Estimated by a model fitted to DFT

compound  functional  remark  work of separation [J m-2]
I4/mcm Mo5Si3(110) on P42/mnm MgSb2O6(001)  ML-predicted r2SCAN+rVV10  this method failed a lab check: work of separation  3.5
Fm-3m TiN(100) on P4/nmm NdOCl(001)  ML-predicted r2SCAN+rVV10  this method failed a lab check: work of separation  0.42